A fitted model's guesses for possibly hypothetical materials.

## orthorhombic RbCu$_2$VS$_4$ (Ama2), Ba replacing Rb (Ba$_\text{Rb}$)
ML-HSE results
remark: further charges may be stable
transition level above valence band (+1/0): 1.34 eV

## GaAs/ZnS0.625Te0.375 on AlAs(001)
ML-HSE06 + spin-orbit coupling results
remark: this method failed a lab check
hole barrier from the first layer into the second: 0.48 eV

## monoclinic GeZrMoO$_6$ (P2$_1$)
ML-HSE results
predicted band gap: 1.70 eV

## tetragonal BiPd$_4$Zr$_4$ (I4/mmm)
ML-r²SCAN results
plasma frequency: 3.24 eV

## amorphous Ho2Ti2O7 on AlGaAs2
ML-r²SCAN with hybrid band edges results
remark: a learned potential made the glass; this method failed a lab check; 4f levels left out
electron barrier: 0.54 eV

## melt-quenched amorphous MgO-Al$_2$O$_3$ (molar ratio 69.3:30.7)
ML-r²SCAN results
remark: a learned potential made the glass
static dielectric constant: 9.2

## triclinic C$_{16}$H$_{16}$N$_4$O$_3$ (P$\bar{1}$), O vacancy (VO), at the chemical potential limit most favorable to the defect
ML-r²SCAN with HSE06 band edges results
remark: further charges may be stable
formation energy with Fermi level in mid gap: 0.45 eV

## melt-quenched amorphous Al$_{0.51}$Si$_{0.49}$O$_{0.87}$N$_{0.58}$
an ML model of a learned potential results
density: 2.84 g/cm³

## crystalline PdRe deposited on amorphous Al$_2$O$_3$
ML-r²SCAN results
remark: a learned potential made the glass; this method failed a lab check
effective work function: 4.81 eV

## TiCoPt (Imm2)
ML-r²SCAN results
shear modulus: 74 GPa

## orthorhombic Pd$_6$InSb(121) (Ima2)
ML-r²SCAN results
work function: 4.70 eV

## monoclinic NbSe$_2$Cl$_2$(001) (C2/m)
ML-r²SCAN+rVV10 results
ionization potential: 5.53 eV